Estimated by a model fitted to DFT

I4/mcm W5Si3(101) on P3221 SiO2(01-11)
functional: ML-r2SCAN+rVV10
remark: this method failed a lab check: work of separation
work of separation per unit area: 2.1 J/m²

cubic HoS(100)/tetragonal BaNb₇O₉(001) stack
functional: ML-r2SCAN+rVV10
work of separation per unit area: 1.46 J/m²

cubic InTe(100)/monoclinic As₂S₃(010) stack
functional: ML-r2SCAN+rVV10
remark: this method failed a lab check: work of separation
work of separation per unit area: 0.31 J/m²

monoclinic Y₂MoO₆(110)/hexagonal MoTe₂(0001) stack
functional: ML-r2SCAN+rVV10
work of separation per unit area: 0.23 J/m²